Machine-learning estimates, not calculations

| compound | space group | system | theory | remark | result |
|---|---|---|---|---|---|
| 4H-SiC | P63mc | Ge on Si's site next to interstitial Mn | estimated hybrid DFT (HSE06) | shallow levels aren't counted | (1+/2+) CTL above the VBM 1.07 eV |
| monoclinic GaInO₄Zn | P2/m, #10 | yttrium–strontium complex (Y(In)–Sr(Ga)), an ordered alloy | estimated hybrid DFT (HSE06) | shallow levels aren't counted | (0/1+) CTL above the VBM 0.47 eV |
| alpha-Al₂O₃ | R3̄c, #167 | fluorine–zirconium complex (Fᵢ–Zr(Al)) | estimated hybrid DFT (HSE06) | shallow levels aren't counted | (0/1+) CTL above the VBM 1.22 eV |
| wurtzite GaN | P63mc | I on N's site next to a vacancy of N | ML-hybrid DFT (HSE06) | shallow levels aren't counted | (1+/2+) CTL above the VBM 2.2 eV |
| wurtzite AlN | P6₃mc, #186 | selenium–rhenium complex (Se(N)–Re(Al)) | estimated hybrid DFT (HSE06) | shallow levels aren't counted | (2-/1-) CTL above the VBM 5.58 eV |
| monoclinic O₂Zr | P2₁/c, #14 | chlorine–yttrium complex (Clᵢ–Y(Zr)) | estimated hybrid DFT (HSE06) | shallow levels aren't counted | (0/1+) CTL above the VBM 0.77 eV |
| orthorhombic HfO₂ | Pca2₁, #29 | nitrogen–beryllium complex (N(O)–Be(Hf)) | ML-estimated hybrid DFT (HSE06) | shallow levels aren't counted | (1+/2+) CTL above the VBM 2.14 eV |
| beta-Ga₂O₃ | - | zinc–molybdenum complex (Zn(Ga)–Mo(Ga)) | surrogate hybrid DFT (HSE06) | shallow levels aren't counted | (1-/0) CTL above the VBM 3.6 eV |
| beta-N₄Si₃ | - | phosphorus–hafnium complex (P(Si)–Hf(Si)) | ML-estimated hybrid DFT (HSE06) | shallow levels aren't counted | (1-/1+) CTL above the VBM 3.63 eV |
| c-Si | - | chlorine–carbon complex (Clᵢ–Cᵢ) | ML-predicted hybrid DFT (HSE06) | shallow levels aren't counted | (0/1+) CTL above the VBM 0.46 eV |